crystal; symmetry; method; result
Ca2Ge5Ga; I4/mmm; ML-r2SCAN; plasma frequency ω_p 6.01 eV
Sr6Y9Zn10Ni5; P3m1; ML-r2SCAN; plasma frequency ω_p 2.02 eV
Ca48Mn2Co14Bi7Sb; R3m; ML-r2SCAN; plasma frequency ω_p 1.09 eV
AgSn2Sb3; Immm; ML-r2SCAN; plasma frequency ω_p 6.78 eV
TaAlB4; P1; ML-r2SCAN; plasma frequency ω_p 3.12 eV
Ag2Fe(BO3)2; P-1; ML-r²SCAN+U; plasma frequency ω_p 0.71 eV
La3Ta2Bi6; I4/mmm; ML-r2SCAN; Drude plasma frequency calculated with r2SCAN 3.28 eV
AcVOSe2; C2/m; ML-r2SCAN; plasma frequency ω_p 0.43 eV
Y4PtAl; F-43m; ML-r2SCAN; plasma frequency ω_p 1.43 eV
BaCu10B3Pd4; Pm; ML-r2SCAN; plasma frequency ω_p 3.63 eV
TiMoSb; P4/nmm; ML-r2SCAN; plasma frequency ω_p 3.25 eV
Y6Ge3TeS2; C2/m; ML-r²SCAN+rVV10; plasma frequency ω_p 2.04 eV
SrPd3O4; Pm-3n; ML-r2SCAN; plasma frequency ω_p 1.02 eV
Ti2Nb3Au4; Pbam; ML-r2SCAN; plasma frequency ω_p 3.14 eV
W7Fe; R-3m; ML-r2SCAN; plasma frequency ω_p 4.52 eV
TaSn14Ni; Cmmm; ML-r2SCAN; plasma frequency ω_p 4.23 eV